AlTmO3 gate dielectric on In2AsP by ML-r2SCAN with hybrid band edges (remark: a learned potential made the glass; this method failed a lab check; 4f levels left out) => electron barrier 3.1 eV
TaIrSr2O6 (P63/mmc, No. 194), (10-11) slab, from the bulk band edges by ML-r²SCAN => ionization potential 3.8 eV